{"formula": "crystalline HfTiN2 on amorphous ZrO2", "xc": "ML-DFT-r2SCAN", "remark": "a learned potential made the glass", "rigid work of separation [J m⁻²]": 2.58}